Formula, Space group, Case, Functional, Remark, Result
CeO2 (111) on top of ZnWO4 (010), -, -, ML-r2SCAN+rVV10, this method failed a lab check, work of separation 1.17 J/m^2
amorphous SiO2/HfO2 gate stack with 10.9×10¹⁴ cations/cm² in its 50% Po–50% Lu oxide dipole layer, -, -, ML-r2SCAN, a learned potential made the glass; this method failed a lab check; the HfO2 is largely crystalline, ΔV_th -0.707 V
Ge (001)/Hf2Ni interface, -, -, ML-r2SCAN with HSE06 band edges, this method failed a lab check, n-SBH 0.46 eV
crystalline W3TiN4–SiO2 interface, -, -, ML-r2SCAN, a learned potential made the glass, unrelaxed work of adhesion 0.68 J/m^2
magnesium orthotitanate, "Pnma, orthorhombic", Y_{Mg} center, "an ML model of the study of a defect (r2SCAN, against HSE06's band edges)", further charges may be stable, "defect formation energy (DFE) with E_F at the center of the band gap, under defect-favoring growth conditions -0.34 eV"
RaSr3SiAgPd9, "P2_13, cubic", -, ML-LDA, -, modulus of rigidity 28.9 GPa
Sr5In2Se6, "R-3m, rhombohedral", "V_{Se} center, optimal growth conditions for forming the defect", ML-r2SCAN+rVV10 with HSE06 band edges, further charges may be stable, defect formation energy E^f for a mid-gap Fermi level 2.31 eV
Lu2Ti2O7, P41212, -, "ML-r2SCAN, without spin-orbit coupling, over all directions", -, electron band mass 6.0 m_0
Be3In2Se6, C2, (10-2) surface, ML-r2SCAN, -, ionisation energy 6.07 eV
"SrTi0.25Hf0.75O3–LaInO3 heterointerface, pseudomorphic on PbSnO3(001)", -, -, an ML model of a dielectric-dependent hybrid with spin–orbit coupling, this method failed a lab check, conduction-band offset (LaInO3 minus SrHf0.75Ti0.25O3) 0.41 eV
Ca3GeSe2S2, Cmc21, -, ML-r2SCAN+rVV10, -, heat of formation -1.86 eV per atom
Mg2Mn3Ge2F14, "I2_13, cubic", -, ML-r2SCAN+U, -, electron band mass 2.15 m_0
Ti2TaC2Au, P63/mmc, (11-24) surface, ML-r2SCAN, -, work function φ 3.86 eV
amorphous Ge12Ta3Se85, -, -, an ML model of a learned potential, -, ρ_mass 4.10 g/cm³
Nd5Ge3C, P-31m, -, ML-r2SCAN, -, orientation-averaged linear expansion coefficient α(300 K) 10.7 ppm/°C
Im-3m W(110) on Fd-3m Ca2Ta2O7(110), -, -, ML-r2SCAN+rVV10, this method failed a lab check, work of separation 1.17 J/m^2
Nb3Sb on GaN(10-10), -, -, ML-r2SCAN with HSE06 band edges, this method failed a lab check, n-SBH 0.86 eV
U2TiC2, "C2, monoclinic", -, ML-r2SCAN, -, heat of formation -0.39 eV per atom
Ca4CrV3O12, "P-1, triclinic", -, ML-r2SCAN, -, bulk modulus 197 GPa
CuMnCo4S8, "F-43m, cubic", -, ML-r2SCAN, without LO-TO splitting, ω_max(Γ) 400 1/cm
glassy (ZrO2)0.667(HfO2)0.24(Al2O3)0.093, -, -, ML-r2SCAN with HSE06's shift, a learned potential made the glass; this method failed a lab check, estimated Tauc gap 5.22 eV
MgTiO3 (0001) covered by RuAl (110), -, -, ML-r2SCAN+rVV10 with HSE06 band edges, -, n-SBH 1.52 eV
(010)-oriented MnNb2S6 surface, "C2/m, monoclinic", -, an ML model of the study of adsorption in HSE06 (starting from r2SCAN's structures), -, E_ads(S) from HSE06 0.09 eV
"crystalline Ta3Ni–HfSiO4 interface, interfacial oxygen 4.5 nm⁻²", -, -, ML-r2SCAN, a learned potential made the glass, unrelaxed work of adhesion 1.94 J/m^2